Estimates, from a fitted model

# ML-estimated room-temperature thermal conductivity [W/(m K)]; ML-estimated elastic modulus [GPa]; ML-estimated bulk modulus [GPa]; ML-estimated atomic volume [Å³]
Tb3NbO7 is 1.0 195 140 13.38
RhI2 is 5.0 31.9 24 29.8
SrPbAsSe3F is 0.56 43.3 32 25.5
TaPtCl is 4.8 91 79 18.99
Cd6Hg5Te11 is 1.1 38.5 40 33.8
Gd3B5O12 is 6.4 221 170 10.19
In0.42Er0.58SeBr is 1.3 32.9 25 30.0
Cu3V6Sc2O21 is 2.7 90 90 13.15